Machine-learning estimates, not calculations

At the ML-estimated HSE06 level, Ga on Si's site next to interstitial Cl in c-Si shows a binding energy, neutral complex from neutral partners of 1.84 eV.

At the ML-predicted HSE06 level, silicon replacing an oxygen atom paired with a nitrogen atom at an interstitial site in alpha-Al2O3 (remark: shallow levels aren't counted) shows a ε(+5/+3) − E_V of 1.71 eV.

At the ML-predicted HSE06 level, substitutional F on the O sublattice next to La replacing a Hf atom in monoclinic HfO2 shows a stabilization energy of the pair in F_O(+1) + La_Hf(+1) → F_O–La_Hf(+2) of 0.18 eV.

According to ML-predicted HSE06, the 0 state of mobile interstitial Hf in BAs [F-43m] (zinc-blende) has a diffusion barrier of 2.66 eV.

According to ML-estimated HSE06, B on La's site next to Fe on La's site in hexagonal La2O3 has a binding energy associated with B_La(-2) + Fe_La(-1) → B_La–Fe_La(-3) of 0.56 eV.

According to ML-predicted HSE06, the 1NN complex of a single F atom replacing C with the Sn_C substitutional defect in 4H-SiC (remark: shallow levels aren't counted) has a thermodynamic charge transition level (0/-1) from the valence band of 2.84 eV.

According to ML-predicted HSE06, an aluminum atom occupying a gallium site beside substitutional silver on the gallium sublattice in wurtzite GaN has a binding energy when E_F lies at the valence band's top of 0.03 eV.

According to estimated HSE06, an interstitial Na atom immediately neighbouring interstitial C in MgO [Fm-3m] (remark: shallow levels aren't counted) has a ε(+1/0) measured down from the conduction band edge of 2.37 eV.

According to ML-estimated HSE06, the nearest-neighbour configuration of the Mn-on-Ga substitution and Ag at a site normally held by Ga in beta-Ga2O3 [C2/m] (remark: shallow levels aren't counted) has a position of the -2/-3 level above the VBM of 3.69 eV.

At the surrogate HSE06 level, a nearest-neighbor pair of a Na atom at an interstitial site and In on the Zn site in wurtzite ZnO shows an association energy for In_Zn(+1) + Na_i(+1) → In_Zn–Na_i(+2) of -0.48 eV.

At the surrogate HSE06 level, the nearest-neighbour pair of the V_Y defect and the Cd_Y substitutional defect in cubic Y2O3 [Ia-3] (remark: shallow levels aren't counted) shows a thermodynamic -1/-2 level above the valence band of 2.17 eV.

At the surrogate HSE06 level, Ba on Ga's site next to La on Ga's site in zinc-blende GaAs [F-43m] shows a fixed-charge binding energy for Ba_Ga(0) + La_Ga(0) → Ba_Ga–La_Ga(0) of 0.14 eV.

According to ML-predicted HSE06, the -4 state of In-site Cd with an adjacent In vacancy in InP [F-43m] (zinc-blende) has an activation energy for migration of 1.85 eV.

According to ML-r2SCAN, the interstitial Ni atom in charge state +1 in germanium has a migration barrier of 0.16 eV.

At the ML-predicted HSE06 level, Mo replacing an Al atom paired with a Na atom occupying an Al site in wurtzite AlN (remark: shallow levels aren't counted) shows a transition level above valence band (0/-1) of 2.88 eV.

At the ML-predicted HSE06 level, a nearest-neighbor pair of Cd replacing a Si atom and C substituting for Si in β-Si3N4 shows a fixed-charge binding energy (q = -2) of 0.75 eV.

At the ML-predicted HSE06 level, substitutional Li on the Be site in the first coordination shell of one Lu atom in place of a host Be atom in wurtzite BeO [P63mc] (remark: shallow levels aren't counted) shows a transition level for +1/0 relative to the VBM of 0.82 eV.

According to surrogate r2SCAN, P migration by the interstitial mechanism in HfZrO4 [Pc] (ordered ferroelectric, charge +1) has an activation energy for migration of 1.13 eV.

According to surrogate HSE06, the Fe_i-Na_i complex in low quartz (SiO2) (remark: shallow levels aren't counted) has a position of the +2/+1 level above the VBM of 3.12 eV.

At the ML-predicted HSE06 level, Ar interstitial, q = 0 in InGaZnO4 (ordered crystalline) shows a migration barrier of 1.02 eV.

At the ML-estimated HSE06 level, the nearest-neighbour configuration of one C atom in place of a host As atom and the Se_As substitutional defect in In0.5Ga0.5As, with In and Ga in alternate (001) planes (the real alloy is mostly random) shows a stabilization energy of the pair in C_As(-1) + Se_As(+1) → C_As–Se_As(0) of 0.29 eV.

At the surrogate HSE06 level, the 1NN complex of substitutional Ta on the Sc site with the C-on-O substitution in bixbyite Sc2O3 shows a complex binding energy for total charge +6 of -1.57 eV.

According to ML-estimated HSE06, Mo on B's site next to interstitial vanadium (V, which isn't a vacancy) in BN [F-43m] (remark: shallow levels aren't counted) has a (2+/+) thermodynamic transition level above the valence band edge of 2.67 eV.